Neural-network predictions for possibly hypothetical materials (not first-principles results)

- monolayer HfSe2 on Ru(11-20): ML-r2SCAN+rVV10 unrelaxed W_sep 2.1 J m⁻²
- amorphous Zn0.74Te0.19Hf0.07O1.26: ML-r²SCAN (remark: a learned potential made the glass) εs 15
- Li5BrO6 in P1, neutral O vacancy, O-rich: ML-r²SCAN E_f 0.8 eV
- amorphous Hf0.59Al0.33Sr0.08O1.75: ML-r²SCAN (remark: a learned potential made the glass) εs 15
- Ga2Ge2O7 in No. 227: ML-r2SCAN+U (remark: without LO-TO splitting) highest optical phonon frequency at Γ 860 cm-1
- trigonal SiO2(10-10)/tetragonal MgF2(101) stack, fit 2: ML-r2SCAN+rVV10 with HSE06 band edges VBM of SiO2 relative to MgF2 1.3 eV
- amorphous SiO2/HfO2 gate stack with 50% Eu–50% P oxide dipole layer: ML-r²SCAN (remark: a learned potential made the glass; this method failed a lab check; the HfO2 is largely crystalline) ΔVt -0.41 V
- BaAu4Al8 in I4/mmm: ML-r²SCAN formation energy -0.4 eV/atom
- Au3CuBa in No. 194: ML-r²SCAN estimated E_gap 0.0 eV
- YRh5 contact on GaAs(100): ML-r²SCAN interface energy -0.7 J m⁻²
- Zn10Tm11 in No. 139, Zn–Tm antisite pair, charge: 0: ML-r²SCAN site-exchange energy for two neighboring atoms 1.7 eV
- HfO2–GaY interface, interfacial oxygen 2 nm⁻²: ML-r²SCAN (remark: a learned potential made the glass) rigid work of separation 3.4 J m⁻²
- MgTi2O10V2 in No. 14: ML-r²SCAN modulus of rigidity (G) 57 GPa
- hexagonal MoP(10-11)/trigonal Te(10-10) Schottky contact: ML-r2SCAN+rVV10 with HSE06 band edges (remark: this method failed a lab check) barrier height ΦBn 0.3 eV
- amorphous Zr55Mo45 oxide: ML-r2SCAN+rVV10 (remark: a learned potential made the glass) energy of formation from the elements -3.0 eV/atom
- Ir6Cr6Mn3N5 in No. 194, (10-11) face: ML-r²SCAN E_vac − EF 4.5 eV